Within ML-r²SCAN+rVV10 shifted to the HSE06 gap, C22H22N4NiO4 (P-1) is found to have a photon energy hν at the 1 per micron onset of direct absorption of 3.55 eV. Within ML-r²SCAN+rVV10, Ti(0001) on Ru-ended RuSi(111) (caesium chloride structure) (remark: this method failed a lab check) is found to have a Young's contact angle of 22 deg.